Within ML-r2SCAN meta-GGA, amorphous GeSiSe (atomic ratio Ge:Si:Se = 6:37:57) (remark: a learned potential made the glass) is found to have a dielectric constant κ (static) of 7.7.